Machine-learning estimates, not calculations

{"compound": "W(110) in contact with α-cristobalite-type SiO2(001)", "method": "estimated r2SCAN+rVV10", "remark": "this method failed a lab check: a work of adhesion's change between two substrates", "ideal work of separation (W_sep) [J/m^2]": 2.24}
{"compound": "NbTe4(100) on BeF2(10-11)", "method": "estimated r2SCAN+rVV10", "remark": "this method failed a lab check: work of separation", "separation work [J/m^2]": 0.27}